ML estimates for real and hypothetical materials (not simulated directly)

monoclinic C11H16BrN (space group P21, No. 4) by ML-r2SCAN+rVV10 => conduction-band effective mass 5.2 m_e
tetragonal AgZn2InS4 (space group I-4, No. 82) by ML-HSE06 with spin-orbit coupling where it matters, over all directions => conduction-band effective mass 0.203 m_e
monoclinic K4Rb2Li6Ge3Te8S4 (space group Cc, No. 9) by ML-r2SCAN+rVV10 => conduction-band effective mass 0.81 m_e
monoclinic GaTiCl7 (space group Pc, No. 7) by ML-r2SCAN+rVV10 => conduction-band effective mass 19.0 m_e
monoclinic Cs6K3Rb13Lu2Ag2Cl30 (space group C2, No. 5) by ML-r2SCAN+rVV10 => conduction-band effective mass 0.52 m_e
orthorhombic Ba2MnS3 (space group Cmcm, No. 63) by ML-r2SCAN+rVV10 => conduction-band effective mass 0.62 m_e
monoclinic Mg2W3O8 (space group Cm, No. 8) by ML-r2SCAN, without spin-orbit coupling, over all directions => conduction-band effective mass 5.2 m_e
tetragonal barium molybdate (space group I41/a, No. 88) by ML-r2SCAN meta-GGA => conduction-band effective mass 2.9 m_e
AlSi2C2N (space group P3m1) by ML-HSE06 with spin-orbit coupling where it matters, over all directions => conduction-band effective mass 0.39 m_e
orthorhombic Sr3Zr2O5S2 (space group Cmcm, No. 63) by ML-r2SCAN meta-GGA => conduction-band effective mass 0.71 m_e
Sr2InAlO5 (space group Ama2) by ML-r2SCAN meta-GGA => conduction-band effective mass 0.41 m_e
HfV(BO3)2 (space group R-3) by ML-r2SCAN+U => conduction-band effective mass 2.07 m_e
trigonal K2Ga2Sb2O7 (space group P-3, No. 147) by ML-r2SCAN meta-GGA => conduction-band effective mass 0.80 m_e
RbMnHP3O10 (space group C2) by ML-r2SCAN+U => conduction-band effective mass 1.51 m_e
HgPdSeS3O3 (space group P-1) by ML-r2SCAN meta-GGA => conduction-band effective mass 1.22 m_e
orthorhombic TlCaPS4 (space group Pmn21, No. 31) by ML-r2SCAN+rVV10 => conduction-band effective mass 0.76 m_e
RbHgI3 (space group P4/mmm) by ML-r2SCAN+rVV10 => conduction-band effective mass 0.232 m_e
monoclinic KLiTlF5 (space group C2/c, No. 15) by ML-r2SCAN meta-GGA => conduction-band effective mass 0.91 m_e
monoclinic C5H6N3NaO7 (space group P21/c, No. 14) by ML-r2SCAN+rVV10 => conduction-band effective mass 7.9 m_e
CuAl2PS2 (space group I-4m2) by ML-r2SCAN meta-GGA => conduction-band effective mass 0.47 m_e
monoclinic Y4N2Te2O (space group C2/m, No. 12) by ML-r2SCAN meta-GGA => conduction-band effective mass 0.87 m_e
cubic sodium thioarsenite (space group P213, No. 198) by ML-r2SCAN meta-GGA => conduction-band effective mass 5.2 m_e
monoclinic fluoranil (space group P21/c, No. 14) by ML-r2SCAN+rVV10 => conduction-band effective mass 3.0 m_e
trigonal RbLiLa2HfBr10 (space group P-31c, No. 163) by ML-r2SCAN meta-GGA => conduction-band effective mass 14.1 m_e